Calculated results with some random noise added

The zirconium-scandium pair (ZrHf–ScHf) in ferroelectric orthorhombic hafnium oxide was studied in approximate HSE06, where its binding energy (positive if they attract) (between neutral defects) equals -0.23 eV.

Migration of the indium interstitial in ZnTe (zinc telluride) (F-43m) (zinc-blende, charge state +3) was studied in approximate r2SCAN (remark: In r2SCAN a form with the displaced host atom further from the guest, or the host further rearranged, lies up to 0.9 eV below the lowest compact form), where its migration barrier (in all three dimensions) equals 0.8 eV.

C on O's site next to interstitial Cu in α-Al2O3 (R-3c) was studied in approximate HSE06 (remark: the host may rearrange around C_O–Cu_i(+3); a level of C_O–Cu_i may be missing), where its transition level below conduction band (+3/+1) equals 5.5 eV.

C on O's site next to interstitial K in α-quartz SiO2 (P3221) was studied in approximate HSE06, where its binding energy (positive if they attract) (C_O(0) + K_i(+1) → C_O–K_i(+1)) equals 0.5 eV.

Within approximate HSE06, Ta on Hf's site next to interstitial H in HfZrO4 (Pc) (an ordered alloy) (remark: some electrons of Ta_Hf–H_i(-3) may be the host's own) is found to have a transition level above valence band (-2/-3) of 4.95 eV.

Within approximate HSE06, the calcium-beryllium pair (CaGa–BeGa) in monoclinic gallium oxide is found to have a binding energy (positive if they attract) (Be_Ga(0) + Ca_Ga(0) → Be_Ga–Ca_Ga(0)) of 1.18 eV.

Within approximate HSE06, the vacancy-beryllium pair (VB–BeB) in cubic boron arsenide is found to have a transition level above valence band (-1/-2) of 0.99 eV.

Within approximate HSE06, Ca on Al's site next to Zr on Al's site in wurtzite AlN (P63mc) is found to have a transition level below conduction band (0/-1) of 0.46 eV.

Be on B's site next to a vacancy of N in h-BN (P63/mmc) was studied in approximate HSE06, where its binding energy (positive if they attract) (between neutral defects) equals 5.29 eV.

Within approximate HSE06, the phosphorus-nitrogen pair (PSi–NO) in ZrSiO4 (zirconium silicate) (I4_1/amd) is found to have a binding energy (positive if they attract) (N_O(+1) + P_Si(+1) → N_O–P_Si(+2)) of -0.23 eV.

Within approximate r2SCAN, migration of the Ta_W–V_W pair in W (tungsten) (Im-3m) (bcc) is found to have a migration barrier (in all three dimensions) of 2.33 eV.

The oxygen-tungsten pair (O_i–W_In) in InGaZnO4 (IGZO) (P2/m) (modeled as an ordered alloy) was studied in approximate HSE06, where its transition level below conduction band (+3/+1) equals 1.58 eV.